Machine-learning estimates, not calculations

Compound & Symmetry & System & Functional & Migration barrier [eV] \\
\hline
polar orthorhombic hafnia & Pca2$_{1}$ & P diffusing interstitially, q=+1 & estimated HSE06 & 1.19 \\
InGaZnO4 & P2/m & Mn migration by the interstitial mechanism, ordered crystalline, charge 0 & ML-estimated r2SCAN & 0.38 \\
hexagonal lanthana & P$\bar{3}$m1 & As diffusing interstitially, q=+1 & ML-estimated HSE06 & 1.05 \\
Sc2O3 & Ia-3 & Pd migration by the interstitial mechanism, bixbyite, charge +1 & ML-HSE06 & 1.33 \\
β-gallium(III) oxide & C2/m & Re diffusing interstitially, q=+3 & estimated r2SCAN & 1.37 \\
Si & Fd-3m & Co migration by the interstitial mechanism, diamond-cubic, charge +2 & estimated HSE06 & 0.65 \\
rhombohedral lithium tantalate & R3c & vanadium diffusing interstitially, q=+1 & ML-r2SCAN & 1.73 \\
α-quartz silicon dioxide & P3$_{2}$21 & S diffusing interstitially, q=+1 & ML-predicted HSE06 & 0.87 \\
cadmium telluride (CdTe) & - & Cr diffusing interstitially, q=0 & ML-estimated HSE06 & 0.57 \\
Y2O3 & Ia-3 & W migration by the vacancy mechanism, bixbyite, on Y's site, paired with a vacancy of Y, charge -2 & ML-predicted r2SCAN & 2.92 \\
zinc telluride (ZnTe) & - & B diffusing interstitially, q=+3 & estimated r2SCAN & 0.95 \\
diamond-cubic carbon & Fd$\bar{3}$m & C-vacancy-assisted migration of C-site Ru, q=-2 & estimated r2SCAN & 7.75 \\
GaSb & F-43m & O migration by the interstitial mechanism, zinc-blende, charge -2 & surrogate r2SCAN & 1.56 \\
zinc-blende boron nitride & F$\bar{4}$3m & Ru diffusing interstitially, q=+2 & estimated HSE06 & 3.27 \\
aluminum arsenide (AlAs) & - & vanadium diffusing interstitially, q=+1 & estimated r2SCAN & 1.26 \\
rutile titania & P4$_{2}$/mnm & Co diffusing interstitially, q=+2 & estimated HSE06 & 1.15 \\